## orthorhombic GeSe(100) on C49 ZrSi2(010)
ML-r2SCAN+rVV10 results
shortest distance across: 2.58 Å

## Hf1 Mo2 Nb6 [C2/m, no. 12]
ML-DFT-r2SCAN results
formation energy with spin-orbit coupling: -0.03 eV/atom

## Ba2 In1 La1 S5 [P-1, no. 2]
ML-r2SCAN+rVV10 shifted to the HSE06 gap results
refractive index at long wavelengths: 2.28

## Al1 Ba6 La3 O12 [R-3c, no. 167], at 300 kelvin
ML-DFT-r2SCAN results
heat capacity weighted anharmonic linewidth percent of frequency: 4.28